Q: What does ML-DFT-r2SCAN give for crystalline HfZr on amorphous SiO2 (remark: a learned potential made the glass)?
A: The unrelaxed work of separation is 3.35 J/m².

Q: What does ML-DFT-PBEsol give for tetragonal Sr8Zn2In3N3 (strontium zinc indium nitride) in No. 119?
A: The shear modulus is 23.1 GPa.